Estimated by a model fitted to DFT

{"compound": "monoclinic HfO2", "space_group": "P21/c", "system": "nearest-neighbor pair of interstitial copper and a V_O vacancy", "method": "estimated HSE06", "E_B (neutral) [eV]": 1.71}
{"compound": "4H-SiC", "system": "single P atom replacing C directly beside substitutional In on the C site", "method": "ML-HSE06", "energy gain upon In_C(+1) + P_C(+1) → In_C–P_C(+2) [eV]": -0.21}